Surrogate-model predictions

When the iron–zinc complex (Feᵢ–Zn_Si) in elemental silicon (Si) is calculated with ML-HSE06, the binding energy (positive if they attract) (Zn_Si(-2) + Fe_i(+1) → Zn_Si–Fe_i(-1)) is 1.3 eV.
When I on C's site next to interstitial O in 4H-SiC (space group P63mc) is calculated with ML-predicted HSE06, the binding energy (positive if they attract) (I_C(+1) + O_i(0) → I_C–O_i(+1)) is 2.38 eV.
When the nitrogen–lanthanum complex (Nᵢ–La_B) in hexagonal boron nitride is calculated with ML-HSE06, the binding energy (positive if they attract) (La_B(0) + N_i(-2) → La_B–N_i(-2)) is 2.13 eV.
When the tantalum–iodine complex (Ta_In–I_O) in indium gallium zinc oxide (InGaZnO₄) (space group P2/m, no. 10) (ordered alloy) is calculated with surrogate HSE06, the binding energy (positive if they attract) (I_O(+1) + Ta_In(+2) → I_O–Ta_In(+3)) is -0.68 eV.